1. Y₄RhAg₃ (Pmm2), (001) slab: ML-RPBE DFT (RPBE) adsorption energy for O* -2.2 eV
2. amorphous magnesium-antimony-selenium (21 at.% Mg, 24 at.% Sb and 55 at.% Se): ML-r2SCAN (remark: a learned potential made the glass) εs 20
3. Co₃Mo in contact with a-SiO₂: ML-r2SCAN (remark: a learned potential made the glass) ideal work of separation with unrelaxed surfaces 1.1 J m-2
4. CaSnO₃/NaSbO₃ interface grown on K₀.₅Na₀.₅Ta₀.₇₅Nb₀.₂₅O₃(001): an ML model of a dielectric-dependent hybrid+SOC (remark: this method failed a lab check) barrier height for holes going from CaSnO₃ to NaSbO₃ -0.1 eV